Lu₃AsS₆(130) surface [Cmc2₁], from the bulk band edges
functional: ML-r2SCAN+rVV10
ionization energy: 5.6 eV

SnBa₃S₅(100) surface [Pnma], from the bulk band edges
functional: ML-r2SCAN+rVV10
ionization energy: 4.8 eV